Approximate values: calculated results with some random noise added.

Note on the carbon-aluminum pair (C$_{\mathrm{i}}$–Al$_{\mathrm{Si}}$) in elemental silicon (remark: Al_Si–C_i can rearrange into a lower defect): transition level above valence band (0/-1) with approximate r²SCAN is about 0.6 eV.
At the approximate PBE0 level, the transition level above valence band (+2/0) for the hydrogen-hydrogen pair (H$_{\mathrm{i}}$–H$_{\mathrm{i}}$) in indium gallium zinc oxide (P2/m, ordered mixed crystal) (remark: at or just beyond a band edge in HSE06) is about 3.8 eV.
[approximate r²SCAN] The transition level above valence band (0/-1) for the vacancy-phosphorus pair (V$_{\mathrm{N}}$–P$_{\mathrm{N}}$) in gallium mononitride is 2.49 eV.
Approximate HSE transition level above valence band (0/-1) for the vacancy-niobium pair (V$_{\mathrm{W}}$–Nb$_{\mathrm{W}}$) in 2H-tungsten(IV) selenide (P6$_3$/mmc): about 1.1 eV.
The approximate r²SCAN number for the transition level above valence band (0/-1) of a tantalum-for-hafnium substitution (Ta$_{\mathrm{Hf}}$) in hafnium zirconate (Pc, ordered mixed crystal) is 4.4 eV.
Approximate r²SCAN transition level above valence band (+1/-1) for K on Sn's site next to a vacancy of O in alpha-SnO (P4/nmm) (remark: at or just beyond a band edge in HSE06): 0.5 eV.
Going by approximate PBE0, the transition level above valence band (+1/0) for the hydrogen-vacancy pair (H$_{\mathrm{i}}$–V$_{\mathrm{Zr}}$) in monoclinic zirconium oxide (remark: the host may rearrange around v_Zr–H_i(+1); the host may rearrange around v_Zr–H_i(0)) should be 1.78 eV.
